Mo dissolved in Rh at 550 K by ML-r2SCAN -> free energy of grain boundary segregation -0.17 eV
Os in Pt at 800 K by ML-r2SCAN -> free energy of grain boundary segregation 0.02 eV
Mn dissolved in Ir at 600 K by ML-r2SCAN -> free energy of grain boundary segregation -0.16 eV
Zr dissolved in Rh at 400 K by ML-r2SCAN -> free energy of grain boundary segregation -0.61 eV